Machine-learning estimates, not calculations

At the surrogate HSE06 level, a complex of C on the O site and Na on the Hf site in ferroelectric orthorhombic HfO2 shows a binding energy (positive if bound) for C_O^{6+} + Na_Hf^{-} ⇌ (C_O-Na_Hf)^{5+} of 3.51 eV.
At the ML-r²SCAN level, diffusion of interstitial Sn in 4H-SiC (charge state -2) shows a migration barrier of 2.07 eV.